Learned estimates of DFT results for known or invented materials (not simulated directly).

[ML-r2SCAN+rVV10] Cr2AlC(10-10)/ThOS(001) interface (remark: this method failed a lab check): work of separation = 0.81 J/m²